crystal & method & remark & dielectric constant κ (static) \\
\hline
melt-quenched amorphous Ta$_2$O$_5$-ZrO$_2$-La$_2$O$_3$ (molar ratio 37.4:47.3:15.3) & ML-r2SCAN & a learned potential made the glass & 21.5 \\
melt-quenched amorphous ZrO$_2$-La$_2$O$_3$-GeO$_2$ (molar ratio 59:28.2:12.8) & ML-r2SCAN & a learned potential made the glass & 22.8 \\
amorphous Al42Zr33Ta25 oxide & ML-r2SCAN & a learned potential made the glass & 15.9 \\
amorphous Ge39Zn35In26 oxide & ML-r2SCAN & a learned potential made the glass & 11.9 \\
amorphous Si77Al23 oxynitride with 85% N & ML-r2SCAN & a learned potential made the glass & 8.7 \\
amorphous Si81B19 oxynitride with 73% N & ML-r2SCAN & a learned potential made the glass & 6.93 \\
amorphous Ni68Ta26La6 oxide & ML-r2SCAN & a learned potential made the glass & 15.8 \\
melt-quenched amorphous NbON & ML-r2SCAN & a learned potential made the glass & 28.8 \\
amorphous Si95La5 oxynitride with 63% N & ML-r2SCAN & a learned potential made the glass & 8.0 \\
melt-quenched amorphous Sc$_2$O$_3$-In$_2$O$_3$-P$_2$O$_5$-La$_2$O$_3$ (molar ratio 63:15:11:11) & ML-r2SCAN & a learned potential made the glass & 17.8 \\
melt-quenched amorphous TeO$_{1.36}$N$_{0.43}$ & ML-r2SCAN & a learned potential made the glass & 22.9 \\
amorphous Zn56W22In15Sb7 oxide & ML-r2SCAN & a learned potential made the glass & 14.4 \\
melt-quenched amorphous In$_2$O$_3$-TiO$_2$-SiO$_2$ (molar ratio 49.3:34.3:16.4) & ML-r2SCAN & a learned potential made the glass & 16.9 \\
amorphous Ta51Ti28La21 oxide & ML-r2SCAN & a learned potential made the glass & 22.5 \\
melt-quenched amorphous Al$_{0.5}$Si$_{0.39}$Ti$_{0.11}$O$_{1.48}$N$_{0.18}$ & ML-r2SCAN & a learned potential made the glass & 7.8 \\
melt-quenched amorphous SiO$_2$-BaO-HfO$_2$ (molar ratio 76:18:6) & ML-r2SCAN & a learned potential made the glass & 6.65 \\
amorphous Si80P11Ba5Ta4 oxide & ML-r2SCAN & a learned potential made the glass & 4.71 \\
melt-quenched amorphous Ta$_2$O$_5$-Y$_2$O$_3$ (molar ratio 57:43) & ML-r2SCAN & a learned potential made the glass & 19.2 \\
melt-quenched amorphous Ti$_{73}$H$_{27}$ (ρ = 2.129 g/cm³) & ML-r2SCAN & a learned potential made the glass & 15.5 \\
melt-quenched amorphous SiO$_2$-HfO$_2$-TiO$_2$ (28 mol% HfO$_2$ and 21 mol% TiO$_2$, balance SiO$_2$) & ML-r2SCAN & a learned potential made the glass & 9.1 \\
melt-quenched amorphous Hf$_{0.82}$Y$_{0.18}$O$_{0.97}$N$_{0.62}$ & ML-r2SCAN & a learned potential made the glass & 23.1 \\
melt-quenched amorphous ZrO$_2$-SiO$_2$-La$_2$O$_3$ (molar ratio 52.6:42.1:5.3) & ML-r2SCAN & a learned potential made the glass & 13.9 \\
amorphous Sn39In35As26 oxide & ML-r2SCAN & a learned potential made the glass & 13.7 \\
amorphous Si62La27Zr11 oxide & ML-r2SCAN & a learned potential made the glass & 10.4 \\
melt-quenched amorphous As$_{30}$Si$_{70}$ & ML-r2SCAN & a learned potential made the glass & 13.6 \\
melt-quenched amorphous Ga$_2$O$_3$-doped La$_2$O$_3$ (24 mol% Ga$_2$O$_3$) & ML-r2SCAN & a learned potential made the glass & 23.0 \\
melt-quenched amorphous Al$_2$O$_3$-HfO$_2$-ZrO$_2$-Ta$_2$O$_5$ (molar ratio 21.3:42.7:24:12) & ML-r2SCAN & a learned potential made the glass & 16.6 \\
melt-quenched amorphous H$_{51}$N$_{22}$Ge$_{14}$O$_{13}$ (ρ = 2.040 g/cm³) & ML-r2SCAN & a learned potential made the glass & 5.80 \\
melt-quenched amorphous Ta$_{43}$N$_{36}$H$_{21}$ (ρ = 3.017 g/cm³) & ML-r2SCAN & a learned potential made the glass & 14.7 \\
amorphous B66La30Al4 oxide & ML-r2SCAN & a learned potential made the glass & 10.5 \\
amorphous La59N41 oxynitride with 47% N & ML-r2SCAN & a learned potential made the glass & 20.7 \\
melt-quenched amorphous Al$_2$O$_3$-ZrO$_2$-La$_2$O$_3$ (molar ratio 47.2:42.5:10.2) & ML-r2SCAN & a learned potential made the glass & 14.9 \\